{"compound": "Pd3Sc", "space_group": "Pm-3m, No. 221", "method": "ML-DFT (r2SCAN)", "vibrational free energy (200 K) [meV/atom]": 1.9}
{"compound": "H2NO3RbS", "space_group": "P2_1/c, No. 14", "method": "ML-DFT (r2SCAN)", "vibrational free energy (200 K) [meV/atom]": 131.4}
{"compound": "Cl6CoNiSn", "space_group": "P4_2nm, No. 102", "method": "ML-r²SCAN+U", "vibrational free energy (200 K) [meV/atom]": 4.6}
{"compound": "M'-EuO4Ta", "method": "ML-DFT (r2SCAN)", "vibrational free energy (200 K) [meV/atom]": 53.3}
{"compound": "CaCuO6Te2", "space_group": "C2/m, No. 12", "method": "ML-DFT (r2SCAN)", "vibrational free energy (200 K) [meV/atom]": 45.0}
{"compound": "Cr2NiO4", "space_group": "Cmcm, No. 63", "method": "ML-r²SCAN+U", "vibrational free energy (200 K) [meV/atom]": 67.2}
{"compound": "SnGe2Si", "space_group": "P-4m2", "method": "ML-DFT (r2SCAN)", "vibrational free energy (200 K) [meV/atom]": 16.4}
{"compound": "ZnMnIn4Se8", "space_group": "Cm", "method": "ML-r²SCAN+rVV10", "vibrational free energy (200 K) [meV/atom]": -6.4}
{"compound": "AgScTe2", "space_group": "P-42_1m, No. 113", "method": "ML-r²SCAN+rVV10", "vibrational free energy (200 K) [meV/atom]": -15.9}
{"compound": "Cl5Cs2IrO", "space_group": "Cmcm, No. 63", "method": "ML-r²SCAN+rVV10", "vibrational free energy (200 K) [meV/atom]": -0.8}
{"compound": "Ag2In2MgS7Sn", "space_group": "Cmm2, No. 35", "method": "ML-r²SCAN+rVV10", "vibrational free energy (200 K) [meV/atom]": 8.9}
{"compound": "BaF8SrZn2", "space_group": "Cm, No. 8", "method": "ML-DFT (r2SCAN)", "vibrational free energy (200 K) [meV/atom]": 21.1}
{"compound": "Na2InGaTe4", "space_group": "I-42m", "method": "ML-DFT (r2SCAN)", "vibrational free energy (200 K) [meV/atom]": -20.7}
{"compound": "CCs4I3", "space_group": "Cmmm, No. 65", "method": "ML-r²SCAN+rVV10", "vibrational free energy (200 K) [meV/atom]": -34.7}
{"compound": "ClHoO4W", "space_group": "P4/nmm, No. 129", "method": "ML-DFT (r2SCAN)", "vibrational free energy (200 K) [meV/atom]": 44.6}
{"compound": "O5UW", "space_group": "Pcca, No. 54", "method": "ML-r²SCAN+U", "vibrational free energy (200 K) [meV/atom]": 51.0}
{"compound": "KHC3O2", "space_group": "P21/c", "method": "ML-DFT (r2SCAN)", "vibrational free energy (200 K) [meV/atom]": 130.7}
{"compound": "Ca2PrN2F", "space_group": "Pnma", "method": "ML-DFT (r2SCAN)", "vibrational free energy (200 K) [meV/atom]": 33.9}
{"compound": "Nb4Tl2V4O21", "space_group": "Pmmm", "method": "ML-DFT (r2SCAN)", "vibrational free energy (200 K) [meV/atom]": 54.0}
{"compound": "CsF4Sb", "space_group": "P2_1, No. 4", "method": "ML-DFT (r2SCAN)", "vibrational free energy (200 K) [meV/atom]": 7.2}
{"compound": "Nd2CdO2Se2", "space_group": "P42/nmc", "method": "ML-DFT (r2SCAN)", "vibrational free energy (200 K) [meV/atom]": 13.5}
{"compound": "cubic F6K2Mn", "method": "ML-r²SCAN+U", "vibrational free energy (200 K) [meV/atom]": 30.3}
{"compound": "K7RbSm8Pt8O24", "space_group": "P-1", "method": "ML-DFT (r2SCAN)", "vibrational free energy (200 K) [meV/atom]": 33.0}
{"compound": "CsPo2Ti", "space_group": "C2/c, No. 15", "method": "ML-r²SCAN+rVV10", "vibrational free energy (200 K) [meV/atom]": -32.4}
{"compound": "CCuF2O3Sr", "space_group": "P-1, No. 2", "method": "ML-DFT (r2SCAN)", "vibrational free energy (200 K) [meV/atom]": 66.2}
{"compound": "ordered Mg0.5Cd0.5Po", "space_group": "R3m, No. 160", "method": "ML-r²SCAN+rVV10", "vibrational free energy (200 K) [meV/atom]": -24.2}
{"compound": "CCaCuF2O3", "space_group": "P6_3/m, No. 176", "method": "ML-DFT (r2SCAN)", "vibrational free energy (200 K) [meV/atom]": 70.0}
{"compound": "Ba2Sn3S4O4", "space_group": "P-6", "method": "ML-DFT (r2SCAN)", "vibrational free energy (200 K) [meV/atom]": 23.5}
{"compound": "FeGeK2O4", "space_group": "I-4, No. 82", "method": "ML-r²SCAN+U", "vibrational free energy (200 K) [meV/atom]": 39.9}
{"compound": "Ba2Mg3Ni2S10U2", "space_group": "R3m, No. 160", "method": "ML-DFT (r2SCAN)", "vibrational free energy (200 K) [meV/atom]": 13.3}
{"compound": "Br2ClNSc2", "space_group": "C2/m, No. 12", "method": "ML-r²SCAN+rVV10", "vibrational free energy (200 K) [meV/atom]": 26.2}
{"compound": "CaFe8N17Yb7", "space_group": "P3m1, No. 156", "method": "ML-DFT (r2SCAN)", "vibrational free energy (200 K) [meV/atom]": 48.5}